amorphous S19Ca10Se71 by ML-r²SCAN (remark: a learned potential made the glass) → total dielectric constant (electronic + ionic) 8.6
non-crystalline La₀.₇₂B₀.₁₇Si₀.₁₁O₁.₅₅₅ by ML-r²SCAN (remark: a learned potential made the glass) → total dielectric constant (electronic + ionic) 20.5
amorphous Si32Ga27Al25Zr16 oxide by ML-r²SCAN (remark: a learned potential made the glass) → total dielectric constant (electronic + ionic) 8.8
amorphous Al53Ta38P9 oxide by ML-r²SCAN (remark: a learned potential made the glass) → total dielectric constant (electronic + ionic) 10.4
non-crystalline Ge₅P₈₆Si₉ by ML-r²SCAN (remark: a learned potential made the glass) → total dielectric constant (electronic + ionic) 9.9
non-crystalline Zn₀.₅₉Si₀.₂₁Ge₀.₁₅In₀.₀₅O₁.₃₈₅ by ML-r²SCAN (remark: a learned potential made the glass) → total dielectric constant (electronic + ionic) 10.0
non-crystalline Te₀.₃₂Bi₀.₂₇P₀.₂₄W₀.₁₇O₂.₁₅₅ by ML-r²SCAN (remark: a learned potential made the glass) → total dielectric constant (electronic + ionic) 18.3
non-crystalline B₄₂C₁₈Sc₄₀ (density 2.679 g/cm³) by ML-r²SCAN (remark: a learned potential made the glass) → total dielectric constant (electronic + ionic) 17.3
amorphous As20Se47Hf33 by ML-r²SCAN (remark: a learned potential made the glass) → total dielectric constant (electronic + ionic) 18.0
amorphous Ta63Ti27Zr10 oxide by ML-r²SCAN (remark: a learned potential made the glass) → total dielectric constant (electronic + ionic) 21.6
amorphous B81Si9N6Al4 oxide by ML-r²SCAN (remark: a learned potential made the glass) → total dielectric constant (electronic + ionic) 3.70
non-crystalline Zr₀.₆Sn₀.₃₁Si₀.₀₉O₂ by ML-r²SCAN (remark: a learned potential made the glass) → total dielectric constant (electronic + ionic) 18.0
non-crystalline Y₀.₄₃Al₀.₂₉Zr₀.₂₈O₁.₆₄ by ML-r²SCAN (remark: a learned potential made the glass) → total dielectric constant (electronic + ionic) 17.5
non-crystalline Zr₀.₅Ga₀.₃₁In₀.₁₉O₁.₇₅ by ML-r²SCAN (remark: a learned potential made the glass) → total dielectric constant (electronic + ionic) 18.2
amorphous Hf76Ti24 oxide by ML-r²SCAN (remark: a learned potential made the glass) → total dielectric constant (electronic + ionic) 21.2
amorphous Ta48Pb41Ti11 oxide by ML-r²SCAN (remark: a learned potential made the glass) → total dielectric constant (electronic + ionic) 21.9